# Predictions of a model fitted to DFT for known or invented materials (not first-principles results)

Calculations on Sn4C6N12S (Cm) with ML-DFT (r2SCAN) (remark: without LO-TO splitting) yield a maximum zone-center phonon frequency (no LO-TO splitting) of 2340 cm^-1.
With ML-DFT (r2SCAN), we obtain for AgRuPtO4 (C2/m) (remark: without LO-TO splitting) a maximum zone-center phonon frequency (no LO-TO splitting) of 647 cm^-1.
Calculations on HgNi8O9 (Cm) with ML-r2SCAN+U (remark: without LO-TO splitting) yield a maximum zone-center phonon frequency (no LO-TO splitting) of 553 cm^-1.
With ML-DFT (r2SCAN), we obtain for YSc7N8 (Cm) (remark: without LO-TO splitting) a maximum zone-center phonon frequency (no LO-TO splitting) of 643 cm^-1.